Surrogate-model predictions

compound	case	method	remark	energy of the 0/-1 transition above the valence band top [eV]
monoclinic HfO2	manganese atom occupying a hafnium site next to tungsten at a hafnium site	surrogate HSE06	shallow levels aren't counted	3.13